{"compound": "N4NaNb2Ta(211) slab", "space_group": "Pmma, no. 51", "method": "ML-r2SCAN meta-GGA", "surface energy [J/m²]": 1.98}
{"compound": "Ge2Pt5Y(114) slab", "space_group": "I4/mmm, no. 139", "method": "ML-r2SCAN meta-GGA", "adsorption energy of C by r2SCAN [eV]": 2.61}
{"compound": "Ag2CdSe4Ti", "space_group": "I-4, no. 82", "method": "ML-r2SCAN+rVV10", "remark": "without LO-TO splitting", "highest zone-center phonon [cm⁻¹]": 312}
{"compound": "Ni", "system": "isolated Al solute atom", "method": "ML-r2SCAN meta-GGA", "heat of solution from its element [eV]": -1.50}
{"compound": "junction between Ga0.625In0.375As and In0.5Al0.25Ga0.25As on a (001) In0.25Ga0.75As substrate", "method": "ML-HSE06 + spin-orbit coupling", "remark": "this method failed a lab check", "electron barrier from the first layer into the second [eV]": 0.21}
{"compound": "I3Li6N", "space_group": "I4/m, no. 87", "method": "ML-r2SCAN meta-GGA", "electronic permittivity": 3.79}
{"compound": "PdBi2/ML PdSe2 contact", "method": "ML-r2SCAN+rVV10", "unrelaxed work of separation [J/m²]": 0.44}
{"compound": "GaInO6Te", "space_group": "P42nm, no. 102", "method": "ML-r2SCAN meta-GGA", "static dielectric constant": 11.9}